Surrogate-model predictions

Q: What does ML-predicted HSE06 give for the F_O-Zr_Si pair in orthorhombic Si2N2O?
A: The binding energy in the neutral charge state is 0.94 eV.

Task: estimate the surrogate HSE06 result for the In_Hf-Na_Hf complex in baddeleyite-type HfO2.
Answer: binding energy (positive if they attract) (In_Hf(0) + Na_Hf(+1) → In_Hf–Na_Hf(+1)) 0.63 eV

Q: What does ML-predicted HSE06 give for O on As's site next to interstitial Mn in zinc-blende GaAs?
A: The binding energy (positive if they attract) (Fermi level at the valence band's top) is -0.08 eV.

Task: estimate the ML-estimated HSE06 result for Ba on Al's site next to Mg on Al's site in α-Al2O3.
Answer: Fermi-level-dependent binding energy at mid-gap -0.36 eV

Q: What does ML-estimated HSE06 give for Sn replacing a Si atom beside Ga substituting for Si in quartz (SiO2) (P3221)?
A: The binding energy of the pair in charge state 0 is 0.15 eV.

Task: estimate the ML-predicted HSE06 result for Be on C's site next to Be on C's site in diamond (C).
Answer: binding energy of the -2 complex 1.24 eV

Q: What does ML-estimated HSE06 give for Sn replacing a Ga atom paired with a Fe atom at an interstitial site in β-Ga2O3?
A: The equilibrium binding energy at the conduction band's bottom is 0.01 eV.

Task: estimate the ML-estimated HSE06 result for Ti substituting for Hf adjacent to Sn substituting for Si in HfSiO4 (I41/amd).
Answer: binding energy (positive if they attract) (Fermi level at the valence band's top) 0.22 eV

Task: estimate the ML-predicted HSE06 result for the B_N substitutional defect adjacent to La substituting for B in bulk hexagonal BN.
Answer: binding energy in the neutral charge state 1.84 eV

Q: What does estimated HSE06 give for Sb on Si's site next to vanadium (V, which isn't a vacancy) on Si's site in 4H-SiC (P63mc)?
A: The association energy (> 0 is attractive) for (Sb_Si-vanadium_Si)[2+] from Sb_Si[+] + vanadium_Si[+] is -0.33 eV.

Q: What does ML-estimated HSE06 give for P substituting for Si and Ag at a site normally held by Si on neighbouring sites in silicon?
A: The fixed-charge binding energy for Ag_Si(-1) + P_Si(+1) → Ag_Si–P_Si(0) is 1.16 eV.

Q: What does surrogate HSE06 give for La occupying one Ga site as a nearest neighbour of a single F interstitial in zinc-blende GaSb (F-43m)?
A: The binding energy for La_Ga(0) + F_i(+1) → La_Ga–F_i(+1) is 0.34 eV.

Task: estimate the ML-estimated HSE06 result for the nearest-neighbour configuration of C at a site normally held by O and Cd occupying one La site in hexagonal La2O3.
Answer: binding energy of the complex formed via C_O(+6) + Cd_La(-1) → C_O–Cd_La(+5) 2.12 eV

Q: What does ML-HSE06 give for Mg occupying one Zn site as a nearest neighbour of Ga at a site normally held by S in zinc-blende ZnS (F-43m)?
A: The binding energy (positive if they attract) (Ga_S(+3) + Mg_Zn(0) → Ga_S–Mg_Zn(+3)) is 0.13 eV.

Task: estimate the estimated HSE06 result for Be occupying one Zr site in the first coordination shell of B on the Si sublattice in zircon (ZrSiO4).
Answer: binding energy (positive if they attract) (between neutral defects) 1.39 eV

Q: What does ML-estimated HSE06 give for a nearest-neighbor pair of Zn in place of one Hf atom and Ta substituting for Zr in HfZrO4 (Pc) (an ordered alloy)?
A: The defect-pair binding energy for Ta_Zr(0) + Zn_Hf(-2) → Ta_Zr–Zn_Hf(-2) is 0.2 eV.

Task: estimate the ML-predicted HSE06 result for the 1NN complex of Na at a site normally held by Sc with a vacancy on the O sublattice in bixbyite Sc2O3.
Answer: binding energy of the complex formed via Na_Sc(-2) + v_O(0) → Na_Sc–v_O(-2) 0.05 eV

Q: What does ML-estimated HSE06 give for a complex of one Ge atom in place of a host Be atom and B occupying one Be site at nearest-neighbour separation in wurtzite BeO?
A: The binding energy (positive if they attract) (B_Be(-3) + Ge_Be(-2) → B_Be–Ge_Be(-5)) is 0.05 eV.

Q: What does estimated HSE06 give for a nearest-neighbor pair of a Na interstitial and P at a Ge site in germanium?
A: The pair binding energy (P_Ge(+1) + Na_i(+1) + 2 e⁻ → P_Ge–Na_i(0)) is 0.09 eV.

Q: What does estimated HSE06 give for the Al_Ga-Li_Ga complex in In0.5Ga0.5As, with In and Ga in alternate (001) planes (the real alloy is mostly random)?
A: The charge-neutral pair binding energy is 0.01 eV.

Task: estimate the surrogate HSE06 result for a nearest-neighbor pair of a tungsten atom occupying a tin site and substitutional carbon on the oxygen sublattice in tetragonal rutile SnO2.
Answer: binding energy of the pair in charge state 0 1.94 eV

Task: estimate the ML-HSE06 result for B on Mg's site next to Ca on Mg's site in B1 MgO.
Answer: fixed-charge binding energy (q = 0) 0.32 eV

Task: estimate the ML-predicted HSE06 result for one B atom in place of a host Si atom and Au on the Si sublattice side by side in SiGe, ordered as zinc blende (the real alloy is random).
Answer: binding energy associated with Au_Si(0) + B_Si(-1) → Au_Si–B_Si(-1) 0.05 eV

Task: estimate the estimated HSE06 result for Mg on Zn's site next to interstitial N in wurtzite ZnO (P63mc).
Answer: energy lowering upon pairing, Mg_Zn(0) + N_i(0) → Mg_Zn–N_i(0) 0.24 eV

Task: estimate the ML-estimated HSE06 result for F on O's site next to In on Zr's site in m-ZrO2.
Answer: energy released by the reaction F_O(0) + In_Zr(-1) + e⁻ → F_O–In_Zr(-2) 0.75 eV

Q: What does surrogate HSE06 give for the nearest-neighbour configuration of Na at an interstitial site and substitutional Hf on the Y site in cubic Y2O3 (Ia-3)?
A: The fixed-charge binding energy (q = -1) is 0.36 eV.

Q: What does surrogate HSE06 give for a nearest-neighbor pair of a Zn_In substitution and a P atom occupying an O site in bixbyite In2O3?
A: The complex binding energy, P_O(+3) + Zn_In(-1) → P_O–Zn_In(+2) is 2.53 eV.

Q: What does ML-HSE06 give for a complex of Be at a site normally held by Ge and a single Be atom replacing Ge at nearest-neighbour separation in rutile GeO2?
A: The binding energy for Be_Ge(0) + Be_Ge(0) → Be_Ge–Be_Ge(0) is 1.56 eV.

Q: What does surrogate HSE06 give for Na at an interstitial site in the first coordination shell of substitutional Te on the O site in rutile TiO2 (P42/mnm)?
A: The binding energy with pair and constituents neutral is 0.07 eV.

Q: What does surrogate HSE06 give for the K_Ga-Nb_Zn pair in InGaZnO4 (P2/m) (an ordered alloy)?
A: The binding energy (Fermi level at mid-gap) is 2.04 eV.

Task: estimate the ML-predicted HSE06 result for the F_N-W_Ga complex in wurtzite GaN (P63mc).
Answer: binding energy (positive if they attract) (F_N(+1) + W_Ga(+1) → F_N–W_Ga(+2)) 0.54 eV

Task: estimate the ML-estimated HSE06 result for a single Cr interstitial adjacent to the O vacancy in rhombohedral LaAlO3.
Answer: binding energy of the +4 complex 0.02 eV